Crystal & Space group & Functional & Refractive index in the long-wavelength limit \\
\hline
NiSeO4 & P21/c, no. 14 & ML-r²SCAN+U shifted to the HSE06 gap & 1.86 \\
K2Y2US6 & C2/m & ML-r²SCAN+rVV10 shifted to the HSE06 gap & 2.04 \\
MgCoSn2V3(PO4)6 & P1, no. 1 & ML-r²SCAN+U shifted to the HSE06 gap & 1.86 \\
Li12Nb3VS16 & Pnma & ML-r²SCAN+rVV10 shifted to the HSE06 gap & 2.38 \\
CaGe4Se5 & Immm, no. 71 & ML-r²SCAN shifted to the HSE06 gap with spin–orbit coupling & 5.16 \\
KSr2PuO6 & P21/c, no. 14 & ML-r²SCAN shifted to the HSE06 gap & 1.98 \\
CoMo2MgO6 & R3, no. 146 & ML-r²SCAN+U shifted to the HSE06 gap & 2.44 \\
BiInO3 & Pnma, no. 62 & ML-r²SCAN shifted to the HSE06 gap with spin–orbit coupling & 2.39 \\
RbSc5O8 & C2/m, no. 12 & ML-r²SCAN shifted to the HSE06 gap & 1.92 \\
BaMgHfSe4 & Pnma, no. 62 & ML-r²SCAN shifted to the HSE06 gap & 2.61 \\
Ga16H26Cu2N4O12 & P-1, no. 2 & ML-r²SCAN+rVV10 shifted to the HSE06 gap & 1.83 \\
MgSc2O4 & Fd-3m, no. 227 & ML-r²SCAN shifted to the HSE06 gap & 1.87 \\
KYMg4Se6 & P-3m1 & ML-r²SCAN shifted to the HSE06 gap & 2.22 \\
GaAlP2 & R3m, no. 160 & ML-r²SCAN+rVV10 shifted to the HSE06 gap & 2.84 \\
SrInCuS3 & P21/m, no. 11 & ML-r²SCAN shifted to the HSE06 gap & 2.50 \\
HfZr2O6 & I41/amd, no. 141 & ML-r²SCAN shifted to the HSE06 gap & 2.05 \\
V(NH3)3F3 & P21/c, no. 14 & ML-r²SCAN+U+rVV10 shifted to the HSE06 gap & 1.536 \\
Fr4Ca8Zn2Bi5H4Au & P2, no. 3 & ML-r²SCAN+rVV10 shifted to the HSE06 gap & 2.92 \\
LiMoO2(AsO4) & P21, no. 4 & ML-r²SCAN shifted to the HSE06 gap & 1.95 \\
Mg3Te2O9 & P63/mmc & ML-r²SCAN shifted to the HSE06 gap & 1.78 \\
1:2 ordered perovskite Ba3MgTa2O9 & - & ML-r²SCAN+U shifted to the HSE06 gap & 2.03 \\
K16Ag3Rh3Au2Br26 & P1, no. 1 & ML-r²SCAN+rVV10 shifted to the HSE06 gap & 1.89 \\
Tb3NbO7 & Cmcm & ML-r²SCAN shifted to the HSE06 gap & 2.08 \\
Rb2Na2Pd2Br3Cl9 & P42nm, no. 102 & ML-r²SCAN shifted to the HSE06 gap & 2.18 \\
K9Na3Au4O12 & P213, no. 198 & ML-r²SCAN shifted to the HSE06 gap & 1.85 \\
Fe2(AsO4)(OH) & P-1, no. 2 & ML-r²SCAN shifted to the HSE06 gap & 1.85 \\
Rb2NaLi2I5 & C2/m, no. 12 & ML-r²SCAN shifted to the HSE06 gap with spin–orbit coupling & 1.80 \\
TbMo2CoO9 & C2/c, no. 15 & ML-r²SCAN shifted to the HSE06 gap & 2.08 \\
CaAgAlF6 & P21 & ML-r²SCAN shifted to the HSE06 gap & 1.460 \\
Li4CoF6 & Cmcm, no. 63 & ML-r²SCAN+U shifted to the HSE06 gap & 1.444 \\
CoSb2N3O9 & Cmcm & ML-r²SCAN+U shifted to the HSE06 gap & 1.97 \\
Rh(NO3)(SeO3) & C2/c & ML-r²SCAN+rVV10 shifted to the HSE06 gap & 2.24 \\